Calculated results with some random noise added

crystal  system  method  remark  binding energy for Fermi level in the middle of the gap (energy released on pairing) [eV]
zinc-blende Si0.5Ge0.5  phosphorus at the silicon position paired with carbon at the silicon position, an ordered alloy  approximate HSE06  C_Si–P_Si(+1) can rearrange into a lower defect; C_Si(0) can rearrange into a lower defect; P_Si(+1) can rearrange into a lower defect  0.07